Q: What does ML-r2SCAN give for SrCaTa2Ni2 (P4/nmm)?
A: The absorption cross section per unit volume of a small sphere in water from 700 to 1350 nm is 6.59 μm²/μm³.

Q: What does ML-r2SCAN give for Zr2AgSi (P-1)?
A: The C12 is 90 GPa.

Task: estimate the ML-r2SCAN result for Ti3VGe3N (No. 2).
Answer: magnitude of the spin polarisation of the Fermi-level density of states 0.5 %

Q: What does ML-r²SCAN0, of the electrons alone, at long wavelengths give for Ba3Mg3Ag4Te4S4 (No. 121)?
A: The n is 2.38.

Task: estimate the ML-r2SCAN result for TiPdAuGa (F-43m).
Answer: CIELAB lightness 71.9

Task: estimate the ML-r²SCAN + spin-orbit coupling result for C11H14N4O9Zn (Cc).
Answer: conduction-band spin-splitting constant α 0.0533 eV Å

Q: What does ML-r2SCAN give for MgSe (magnesium selenide) (No. 59)?
A: The E_g (r2SCAN, no SOC) is 3.30 eV.

Task: estimate the ML-r²SCAN+rVV10 shifted to the HSE06 gap result for K2ZnS2 (No. 10).
Answer: estimated absorption threshold measured from the band-gap energy 0.105 eV

Task: estimate the ML-r2SCAN result for CaGe2O5 (No. 15).
Answer: effective LO phonon energy ħω_LO 70.9 meV

Task: estimate the ML-r²SCAN+rVV10 result for P6/mmm YGa2(0001) on P63/mmc Li3As(0001).
Answer: shortest interatomic distance across the interface 2.69 Å

Task: estimate the ML-r²SCAN+rVV10 shifted to the HSE06 gap result for Te2K3AuP2 (No. 194).
Answer: direct optical absorption coefficient α at λ = 589 nm 9.5 per μm

Task: estimate the ML-r2SCAN result for Ba2Mg3Co4Sn (No. 115).
Answer: reflectance at a wavelength of 450 nm 50.5 %

Q: What does ML-r2SCAN give for AgScS2 (No. 189)?
A: The maximum thickness-mode electromechanical coupling coefficient k_t² is 0.55 %.

Q: What does ML-r²SCAN+rVV10 give for K2AlCu5SnSe8 (No. 164)?
A: The energy of formation including the spin-orbit interaction is -0.61 eV/atom.

Q: What does ML-r2SCAN give for Al8Cu8Te3S12O (No. 2)?
A: The E(VB) − E(VB−1) is 0.030 eV.

Q: What does ML-r²SCAN+rVV10 and r²SCAN give for Bi5GaTe8 (No. 82)?
A: The largest squared electromechanical coupling factor for thickness-shear vibration is 3.1 %.